Task: estimate the ML-DFT-PBEsol result for Hg$_{5}$Au$_{2}$Sr [Immm].
Answer: shear modulus 10.9 GPa

Q: What does ML-r²SCAN+rVV10 give for BeFr$_{2}$Se$_{2}$ [C2/m]?
A: The shear modulus is 5.8 GPa.

Task: estimate the ML-DFT-r2SCAN result for CaMgSi [Pnma].
Answer: shear modulus 41.3 GPa

Q: What does ML-DFT-r2SCAN give for Co3Al2Si [P4/mmm]?
A: The shear modulus is 120 GPa.

Q: What does ML-r²SCAN+rVV10 give for Y$_{5}$BPo$_{4}$ [I4/m]?
A: The shear modulus is 33.6 GPa.

Task: estimate the ML-DFT-r2SCAN result for Zr2Fe2GeSi [Imm2].
Answer: shear modulus 87 GPa

Q: What does ML-DFT-r2SCAN give for Zn$_{8}$Mg$_{7}$Y$_{24}$Ca [Pmm2]?
A: The shear modulus is 26.5 GPa.

Task: estimate the ML-r²SCAN+rVV10 result for CuCaLi$_{3}$Te$_{3}$ [I$\bar{4}$m2].
Answer: shear modulus 21.9 GPa